Machine-learning estimates, not calculations

diamond-cubic germanium, Au_i diffusion, q=-1 / estimated hybrid DFT (HSE06) / migration barrier: 0.57 eV
zinc-blende gallium arsenide (F-43m, cubic), Re_Ga–Se_As complex / ML-estimated hybrid DFT (HSE06) / binding energy (positive if they attract) (between neutral defects): 0.75 eV